Estimates from a network trained on simulations for real and hypothetical materials (not calculations):

Calculations on a bilayer of Ta<sub>2</sub>S<sub>3</sub> with ML-r2SCAN+rVV10 (remark: this method failed a lab check) yield a reversible work of separation per unit interface area of 0.37 J m-2. With ML-r2SCAN+D3, we obtain for amorphous Sb18Si22Te60 (remark: a learned potential made the glass) a form. energy of 0.0 eV per atom. Calculations on the (111) facet of AgTi in Pm-3m with ML-r2SCAN meta-GGA yield a meta-GGA (r2SCAN) adsorption energy for *H of -0.9 eV. With ML-HSE06 + spin-orbit coupling, we obtain for the ZnCdTe (Zn fraction 0.3125)/MgSeTe (Te fraction 0.0625) heterojunction (substrate: InSb(001)) (remark: this method failed a lab check) a barrier height for holes going from Zn<sub>0.3125</sub>Cd<sub>0.6875</sub>Te to MgSe<sub>0.9375</sub>Te<sub>0.0625</sub> of 1.0 eV. Calculations on HfPO<sub>4</sub> in P2/c with ML-r2SCAN+U and HSE06 yield a static dielectric constant of 12. Calculations on ML Sb<sub>2</sub>Te<sub>3</sub>/Mg(10-10) with ML-r2SCAN+rVV10 yield an unrelaxed separation energy per unit area of 0.8 J m-2. With ML-r2SCAN meta-GGA, we obtain for Pt<sub>3</sub>MoMn<sub>2</sub>Ti<sub>3</sub>Hf<sub>3</sub> in Pm an unscreened plasma frequency of 2.3 eV. Calculations on ZnTi<sub>3</sub> in Immm with ML-r2SCAN meta-GGA yield a predicted bandgap of 0.0 eV.